Read every value below as a machine-learned estimate of what the stated method would give, not as a calculation or measurement. Some random noise has been added.

If surrogate HSE06 is used for one H atom in an interstitial position and a substitutional Cl atom on neighbouring sites in Si, the resulting binding energy (drop in energy from two distant neutral defects to one neutral pair) is about 2.2 eV.
Based on surrogate r2SCAN, the segregation energy per dopant atom for the Ta_i defect sitting between the Yb3Ge5 (AlB2 type with ordered vacancies) film and the Ge(001) surface (remark: an idealized interface) is estimated at about -2.48 eV.
The surrogate r2SCAN number for the impurity-modified work of separation of zircon-type HfSiO4(101) coated with Nb(110), with 13.2 atoms/nm² of B at the boundary (remark: not checked against measurements) is 1.0 J/m².
For an interface between Y3Si5 (AlB2 type with ordered vacancies) and Ge(110) containing C on the Ge sublattice (remark: an idealized interface), the segregation energy (dopant energy at the best interface site minus that inside the semiconductor) expected from surrogate r2SCAN is about -1.1 eV.
Within surrogate HSE06, the defect-pair binding energy (all species neutral, positive for attraction) for the Nb-on-Ge substitution as a nearest neighbour of Be occupying one Si site in SiGe comes to 1.17 eV.
With the surrogate HSE06 functional, the attachment energy (one extra neutral interstitial joining a neutral cluster, positive if bound) for interstitial N bound to the dopant-decorated vacancy Sn4V in germanium works out to about 3.3 eV.
For the film-substrate work of separation (including relaxation, with the impurity remaining on the surface where it is more stable) for the Au(001)/antifluorite-type Li2O(110) interface after the addition of 4.5 atoms of Cl per square nanometre (remark: not checked against measurements), the surrogate r2SCAN value is 0.3 J/m2.
The surrogate HSE06 number for the neutral binding energy (referenced to the two isolated neutral defects, positive if pairing is favoured) of an extra Hf atom between lattice sites adjacent to La on a host lattice site in silicon is about 2.59 eV.
